Surrogate-model predictions

Formula & Functional & Work of separation (WoS) [J/m²] \\
\hline
KLaS$_{2}$(0001) on a Cs$_{2}$PbCl$_{6}$(110) substrate & ML-predicted r²SCAN+rVV10 & 0.37 \\